Neural-network predictions for materials that may not exist (not first-principles results).

According to ML-r²SCAN+rVV10, the (0001) face of PbSe₂ [P3̄m1] has an E_vac − E_VBM of 6.12 eV.
According to ML-DFT-r2SCAN, the (11-26) surface of CsScHf3Zr8N16 [R3m] has an E_vac − E_VBM of 4.02 eV.
At the ML-DFT-r2SCAN level, the (110) face of ScTe₅ [P1̄] shows an E_vac − E_VBM of 5.10 eV.
According to ML-DFT-r2SCAN, the (101̄2) face of CaSr₂O₃ [P3̄m1] has an E_vac − E_VBM of 3.87 eV.
At the ML-r²SCAN+rVV10 level, the (001) face of HoSI [Pmmn] (remark: 4f levels left out) shows an E_vac − E_VBM of 6.77 eV.
According to ML-DFT-r2SCAN, the (110) face of TiK₂As₂ [Ibam] has an E_vac − E_VBM of 2.30 eV.
At the ML-r²SCAN+rVV10 level, the (112̄0) face of ordered ZnSe₀.₅S₀.₅ [R3m] shows an E_vac − E_VBM of 6.10 eV.
According to ML-DFT-r2SCAN, the (100) face of PdK₂GeSe₄ [I4/mcm] has an E_vac − E_VBM of 5.54 eV.